Surrogate-model predictions

1. I41/a BaMoO4(001) on I4/mmm Ba2ZnN2(001): estimated r2SCAN+rVV10 work of separation W_sep 0.79 J/m^2
2. TaN(101̄0) (P6̄2m)/SnSe₂(0001) (P3̄m1) junction: estimated r2SCAN+rVV10 (remark: this method failed a lab check: work of separation) work of separation W_sep 2.22 J/m^2
3. P63/mmc Nb2AlC(0001) on P-3m1 CaMg2Bi2(0001): estimated r2SCAN+rVV10 (remark: this method failed a lab check: work of separation) work of separation W_sep 2.24 J/m^2
4. YGe(001) (Cmcm)/YSi(010) (Cmcm) junction: estimated r2SCAN+rVV10 work of separation W_sep 1.77 J/m^2
5. I4/mmm Tb2O2Te(101) on Fd-3m Si(100): estimated r2SCAN+rVV10 work of separation W_sep 1.4 J/m^2
6. V₃Sb(100) (Pm3̄n)/NdCd(100) (Pm3̄m) junction: estimated r2SCAN+rVV10 work of separation W_sep 2.88 J/m^2
7. ZrMo₂(110) (Fd3̄m)/AcH₂(110) (Fm3̄m) junction: estimated r2SCAN+rVV10 work of separation W_sep 2.27 J/m^2
8. TaB(111) (Cmcm)/LiF(100) (Fm3̄m) junction: estimated r2SCAN+rVV10 (remark: this method failed a lab check: work of separation) work of separation W_sep 0.71 J/m^2
9. Pm-3m TiRu(110) on Im-3 CoSb3(110): estimated r2SCAN+rVV10 (remark: this method failed a lab check: work of separation) work of separation W_sep 2.98 J/m^2
10. Ir₂P(111) (Fm3̄m)/Pt₂Ge₃(001) (Pnma) junction: estimated r2SCAN+rVV10 work of separation W_sep 2.75 J/m^2
11. Nb₃Si₂(100) (P4/mbm)/YGe(111) (Cmcm) junction: estimated r2SCAN+rVV10 work of separation W_sep 2.64 J/m^2
12. I4/mmm Ba2ZnN2(001) on Pm-3m CsBr(110): estimated r2SCAN+rVV10 work of separation W_sep 0.41 J/m^2
13. Nb₃Sn(100) (Pm3̄n)/DyH₂(110) (Fm3̄m) junction: estimated r2SCAN+rVV10 work of separation W_sep 2.33 J/m^2
14. Pbcn Mo2C(101) on P63/mmc Ru(0001): estimated r2SCAN+rVV10 work of separation W_sep 4.56 J/m^2
15. HoMg(110) (Pm3̄m)/YSi₂(101̄0) (P6/mmm) junction: estimated r2SCAN+rVV10 work of separation W_sep 2.29 J/m^2
16. Ag(111) (Fm3̄m)/CrB(021) (Cmcm) junction: estimated r2SCAN+rVV10 work of separation W_sep 2.77 J/m^2
17. AgYTe₂(100) (P4̄2₁m)/WSe₂(0001) (P6₃/mmc) junction: estimated r2SCAN+rVV10 work of separation W_sep 0.2 J/m^2
18. PtGe(011) (Pnma)/NiSi₂(110) (Fm3̄m) junction: estimated r2SCAN+rVV10 work of separation W_sep 1.66 J/m^2
19. ThTe(110) (Pm3̄m)/TaSi₂(101̄0) (P6₄22) junction: estimated r2SCAN+rVV10 work of separation W_sep 2.55 J/m^2
20. Au(110) (Fm3̄m)/Rb₂HgO₂(110) (I4/mmm) junction: estimated r2SCAN+rVV10 (remark: this method failed a lab check: work of separation) work of separation W_sep 0.7 J/m^2
21. RuAl(110) (Pm3̄m)/PtSn₂(110) (Fm3̄m) junction: estimated r2SCAN+rVV10 work of separation W_sep 2.59 J/m^2
22. P63/mmc PtSb(10-11) on F-43m ZnSe(111)B: estimated r2SCAN+rVV10 (remark: this method failed a lab check: work of separation) work of separation W_sep 1.22 J/m^2
23. Ti₅Se₄(100) (I4/m)/Nb₃Si₂(100) (P4/mbm) junction: estimated r2SCAN+rVV10 work of separation W_sep 1.72 J/m^2
24. Nd(0001) (P6₃/mmc)/TiTc(100) (Pm3̄m) junction: estimated r2SCAN+rVV10 work of separation W_sep 3.78 J/m^2
25. Mg(101̄0) (P6₃/mmc)/YSb(100) (Fm3̄m) junction: estimated r2SCAN+rVV10 work of separation W_sep 0.99 J/m^2
26. FeSn(0001) (P6/mmm)/SnO(001) (P4/nmm) junction: estimated r2SCAN+rVV10 (remark: this method failed a lab check: work of separation) work of separation W_sep 1.16 J/m^2
27. Pm-3m PdCu3(110) on P6/mmm TiB2(0001): estimated r2SCAN+rVV10 work of separation W_sep 4.81 J/m^2
28. IrO₂(110) (P4₂/mnm)/SnS(100) (Pnma) junction: estimated r2SCAN+rVV10 (remark: this method failed a lab check: work of separation) work of separation W_sep 1.47 J/m^2
29. Pd₁₃Te₃(100) (Fd3̄m)/TiPtSn(100) (F4̄3m) junction: estimated r2SCAN+rVV10 (remark: this method failed a lab check: work of separation) work of separation W_sep 3.4 J/m^2
30. R-3m HgIn(10-14) on I4/mmm TaNi2(001): estimated r2SCAN+rVV10 work of separation W_sep 2.93 J/m^2
31. P4/mbm V3B2(100) on P4/mmm CoPt(001): estimated r2SCAN+rVV10 work of separation W_sep 5.38 J/m^2
32. Ru(101̄1) (P6₃/mmc)/Ta₂C(011̄1) (P3̄m1) junction: estimated r2SCAN+rVV10 work of separation W_sep 5.03 J/m^2